Estimates only: a machine-learned model predicted what each named method would give, and no value below is a calculation or measurement. Some random noise has been added.

In this work, the dopant segregation energy (best interface site relative to the semiconductor interior, negative if the interface is preferred) for Sn occupying one Si site at the interface between TaNi₃ (relaxed from COD 1522612) and Si(001) (remark: an idealized interface) at the surrogate r²SCAN level is about -0.6 eV.
If you need the binding energy of the added interstitial for Ti at an interstitial site added to a vacancy decorated with three Zn on adjacent substitutional sites in diamond cubic silicon (remark: all defects neutral), surrogate HSE06 gives 2.3 eV.
The predicted binding energy for neutral pair from neutral constituents (> 0 is attractive) for the complex formed by a Te-for-Sb substitution and Au in an interstitial position in GaSb, using surrogate HSE06, is 0.4 eV.
Estimated incremental binding energy (separate cluster and interstitial minus the combined complex, all neutral) for the complex formed when one Cu atom in an interstitial position joins a vacancy decorated with two B on adjacent substitutional sites in Si-I (surrogate HSE06): about 3.4 eV.
This section concerns Co at an interstitial site at the boundary between SiGe(001) and a film of Hf₂Si (remark: an idealized interface), whose interfacial segregation energy in surrogate r²SCAN is about -2.59 eV.
Applied to Re(0001) in contact with ZnO(101̄0) across an interface containing 1.2e15 atoms/cm² of N (remark: not checked against measurements), surrogate r²SCAN gives the relaxed work of separation (impurity left on the energetically preferred surface) as 0.24 J m-2.
Q: What is the surrogate HSE06 binding energy of the complex (neutral defects, energy released on pairing) for a defect pair of W at an interstitial site and Mg incorporated on the Zr sublattice in zircon-type ZrSiO4? A: about 6.86 eV.
